Machine-learning estimates, not calculations

V3B2 (100) [P4/mbm]/RbDyS2 (0001) [R-3m] stack by ML-estimated r2SCAN+rVV10 (remark: this method failed a lab check: work of separation) → separation work 0.47 J m-2
Pm-3n V3Si(110) on P4mm PbTiO3(100) by ML-estimated r2SCAN+rVV10 (remark: this method failed a lab check: work of separation) → separation work 3.29 J m-2